Estimated by a model fitted to DFT

Crystal; Case; Functional; Remark; Result
monoclinic hafnium dioxide; (Si_Hf–Be_i) defect complex; ML-predicted HSE06; shallow levels aren't counted; acceptor ionization energy (0/−) 5.12 eV
aluminium nitride (AlN); (Li_Al–C_i) defect complex; ML-predicted HSE06; shallow levels aren't counted; (−/2−) thermodynamic transition level above the valence band edge 3.74 eV